Estimates for ideal, clean interfaces

## Fm-3m K2Te(110) on Pnma SrHfO3(001)
ML-predicted r2SCAN+rVV10 results
work of separation: 0.77 J/m²

## cubic Co (111)/cubic NbRh3 (110) junction
ML-predicted r2SCAN+rVV10 results
work of separation: 4.13 J/m²

## tetragonal LaCuOS (001)/cubic NaF (100) junction
ML-predicted r2SCAN+rVV10 results
work of separation: 0.45 J/m²

## Pnma SrNbO3(010) on Fm-3m NbN(100)
ML-predicted r2SCAN+rVV10 results
work of separation: 1.73 J/m²

## cubic InTe (111)/tetragonal PdHg (110) junction
ML-predicted r2SCAN+rVV10 results
work of separation: 1.47 J/m²

## monoclinic Pt5Se4 (001)/cubic Nb (110) junction
ML-predicted r2SCAN+rVV10 results
work of separation: 3.38 J/m²

## Pa-3 RuS2(100) on Fd-3m MgIn2S4(100)
ML-predicted r2SCAN+rVV10 results
work of separation: 0.62 J/m²

## tetragonal Mo3B2 (110)/cubic NdHg (110) junction
ML-predicted r2SCAN+rVV10 results
work of separation: 3.19 J/m²

## Pm-3m SmRh(110) on R-3c AlF3(01-12)
ML-predicted r2SCAN+rVV10 results
remark: this method failed a lab check: work of separation
work of separation: 1.09 J/m²

## Pm-3m TiRu(100) on C2/c Ta2O5(110)
ML-predicted r2SCAN+rVV10 results
remark: this method failed a lab check: work of separation
work of separation: 2.77 J/m²

## Pm-3m YAg(100) on Fd-3m LuIr2(111)
ML-predicted r2SCAN+rVV10 results
work of separation: 4.18 J/m²

## orthorhombic TaB (111)/tetragonal TiAl3 (101) junction
ML-predicted r2SCAN+rVV10 results
work of separation: 4.07 J/m²

## monoclinic Ta6S (100)/hexagonal MoP (10-11) junction
ML-predicted r2SCAN+rVV10 results
work of separation: 3.68 J/m²

## I4/mcm CsN3(100) on P63/mmc TlInS2(0001)
ML-predicted r2SCAN+rVV10 results
work of separation: 0.26 J/m²

## hexagonal Nb2AlC (0001)/cubic Rh (100) junction
ML-predicted r2SCAN+rVV10 results
work of separation: 6.54 J/m²

## cubic ScB12 (100)/orthorhombic GeSe (001) junction
ML-predicted r2SCAN+rVV10 results
remark: this method failed a lab check: work of separation
work of separation: 1.24 J/m²